{"formula": "Li2Cd3Br8", "sg": "C2/m, No. 12", "xc": "ML-r²SCAN+rVV10 shifted to the HSE06 gap", "Vd": 27.9}
{"formula": "Mg3In2Te6", "sg": "R3", "xc": "ML-r²SCAN+rVV10", "effective mass of holes in the a–b plane [m0]": 1.32}
{"formula": "Ba2Al5Sn3Pt3", "sg": "Fmm2, No. 42", "xc": "ML-r²SCAN", "energy of the lowest plasmon mode [eV]": 12.7}
{"formula": "AgTe4Ir10Pt", "sg": "Pbam, No. 55", "xc": "ML-r²SCAN", "Young modulus [GPa]": 150}
{"formula": "beta-BaP2O6", "case": "300 K", "xc": "ML-r²SCAN", "median relaxation time of heat-carrying phonons [ps]": 2.96}
{"formula": "FrK2TlCl4", "sg": "P2/m, No. 10", "xc": "ML-r²SCAN+rVV10 shifted to the HSE06 gap", "birefringence at 589 nm": 0.0116}
{"formula": "Li3ZrSe4", "sg": "Amm2, No. 38", "xc": "ML-r²SCAN", "C_abs/V of a small sphere in water (400–700 nm) [μm²/μm³]": 17.5}
{"formula": "Ca10Mg5Ta5S12O18", "sg": "Fmm2, No. 42", "xc": "ML-r²SCAN", "total DOS at the Fermi energy calculated with SOC [per eV per atom]": 0.112}
{"formula": "Y4Ge3Rh6S21", "sg": "P4/mmm, No. 123", "case": "300 K", "xc": "ML-r²SCAN", "frequency below which phonons contribute 50% of κL [cm^-1]": 42.6}
{"formula": "MgZn3Te4", "sg": "Pmn21", "case": "interstitial Te, in the growth that favours it most", "xc": "ML-r²SCAN+rVV10 with HSE06 band edges", "remark": "further charges may be stable", "defect formation energy at the valence band maximum (q = +2) [eV]": 1.60}
{"formula": "Ti6CN2", "sg": "C2/m", "xc": "ML-r²SCAN", "longitudinal speed of sound [km/s]": 8.14}
{"formula": "NiAgSb4", "sg": "P2/m, No. 10", "xc": "ML-r²SCAN", "C12 [GPa]": 54}
{"formula": "PrY2Au3", "sg": "P4/mmm, No. 123", "xc": "ML-r²SCAN", "highest plasma frequency ωp in any direction [eV]": 5.33}
{"formula": "MgAl3Fe2F17", "sg": "C2/m, No. 12", "xc": "ML-r²SCAN+U+rVV10", "mh* (∥ c) [m0]": 12.3}
{"formula": "AuAl6Si2", "sg": "Pmmm, No. 47", "xc": "ML-r²SCAN", "Debye temperature [K]": 358}
{"formula": "ZnSc2Si2O7F2", "sg": "P-1", "xc": "ML-r²SCAN shifted to the HSE06 gap", "absorption coefficient at 589 nm from direct transitions [per μm]": 0.0}
{"formula": "Cu4TeSe5", "sg": "I4/m", "xc": "ML-r²SCAN", "Debye velocity [km/s]": 2.17}
{"formula": "Y3Ag8Zn3", "sg": "Immm, No. 71", "xc": "ML-r²SCAN", "interband imaginary permittivity ε″ at 0.5 eV": 117}
{"formula": "Zr6N5O", "sg": "C2/m, No. 12", "xc": "ML-r²SCAN", "Poisson's ratio (μ)": 0.265}
{"formula": "Nd3Ni2Sn7", "sg": "Cmmm, No. 65", "xc": "ML-r²SCAN", "R at λ = 550 nm [%]": 57.5}
{"formula": "Y4RuBi", "sg": "C2/c, No. 15", "xc": "ML-r²SCAN", "plasmonic FOM (−Re ε/Im ε) at 633 nm": 0.00}
{"formula": "P63mc CdS(11-20) on Cmm2 V2MoO8(010)", "xc": "ML-r²SCAN+rVV10 with HSE06 band edges", "conduction-band offset (CdS minus V2MoO8) [eV]": 1.04}
{"formula": "AuOCl", "sg": "P42/m, No. 84", "xc": "ML-r²SCAN", "phonon free energy at 100 K [meV atom⁻¹]": 46.3}
{"formula": "CaZrF6 (110)", "sg": "Cmme, No. 67", "xc": "ML-r²SCAN", "predicted surface gap [eV]": 6.89}